Estimates for ideal, clean interfaces

Q: What does ML-estimated r²SCAN+rVV10 give for Be(0001) deposited on SrMoO$_{4}$(001) (scheelite type) (remark: this method failed a lab check: a work of adhesion's change between two substrates)?
A: The work of separation (WoS) is 0.5 J/m2.

Task: estimate the ML-estimated r²SCAN+rVV10 result for a cubic ZrMo$_{2}$(100)/face-centered cubic Ag(111) junction.
Answer: work of interfacial separation 2.8 J/m2

Task: estimate the ML-estimated r²SCAN+rVV10 result for Pm-3n Nb3Sn(100) on P63/mmc Os(10-11).
Answer: work of interfacial separation 5.2 J/m2

Task: estimate the ML-estimated r²SCAN+rVV10 result for a rhombohedral double perovskite Ba$_{2}$BiSbO$_{6}$(0001)/orthorhombic perovskite BaPbO$_{3}$(110) junction.
Answer: work of interfacial separation 1.3 J/m2

Task: estimate the ML-estimated r²SCAN+rVV10 result for an orthorhombic BaAu$_{2}$P$_{4}$(111)/rhombohedral Sb$_{2}$TeSe$_{2}$(0001) junction.
Answer: work of interfacial separation 0.6 J/m2

Q: What does ML-estimated r²SCAN+rVV10 give for a cubic NdB$_{6}$(111)/yellow TlI(010) junction (remark: this method failed a lab check: work of separation)?
A: The work of interfacial separation is 0.5 J/m2.

Q: What does ML-estimated r²SCAN+rVV10 give for a tetragonal BaNb$_{7}$O$_{9}$(001)/α-Al(111) junction?
A: The work of interfacial separation is 1 J/m2.

Q: What does ML-estimated r²SCAN+rVV10 give for a cubic FeNi$_{3}$(110)/TiSi$_{2}$(010) [Cmcm] junction?
A: The work of interfacial separation is 5 J/m2.

Q: What does ML-estimated r²SCAN+rVV10 give for an orthorhombic Ba$_{2}$In$_{2}$O$_{5}$(100)/tetragonal CdZnTe$_{2}$(100) [zincblende (110)] junction?
A: The work of interfacial separation is 1.2 J/m2.

Task: estimate the ML-estimated r²SCAN+rVV10 result for a hexagonal Dy(10-10)/cubic ScS(100) junction.
Answer: work of interfacial separation 1.4 J/m2

Task: estimate the ML-estimated r²SCAN+rVV10 result for an orthorhombic KAs(001)/4H SiC(10-10) junction.
Answer: work of interfacial separation 0.8 J/m2

Q: What does ML-estimated r²SCAN+rVV10 give for a cubic LaRh$_{2}$(110)/tetragonal NbPd$_{3}$(112) junction?
A: The work of interfacial separation is 3.4 J/m2.

Task: estimate the ML-estimated r²SCAN+rVV10 result for a full-Heusler Co$_{2}$FeAl(110)/orthorhombic Ag$_{2}$SO$_{4}$(011) junction (remark: this method failed a lab check: work of separation).
Answer: work of interfacial separation 1.6 J/m2

Q: What does ML-estimated r²SCAN+rVV10 give for a hexagonal Be(0001)/hexagonal FeSn(0001) junction?
A: The work of interfacial separation is 3.6 J/m2.

Q: What does ML-estimated r²SCAN+rVV10 give for a tetragonal Mn$_{2}$Au(001)/orthorhombic SiSe$_{2}$(010) junction (remark: this method failed a lab check: work of separation)?
A: The work of interfacial separation is 1.3 J/m2.

Task: estimate the ML-estimated r²SCAN+rVV10 result for Fm-3m DyH2(111) on Pnma Co2Si(001).
Answer: work of interfacial separation 2.5 J/m2